Machine-learning estimates, not calculations

a LaPb$_3$(110) [Pm$\bar{3}$m]/Co(0001) [P6$_3$/mmc] junction was studied in ML-r²SCAN+rVV10, where its work of separation equals 2.27 J/m2.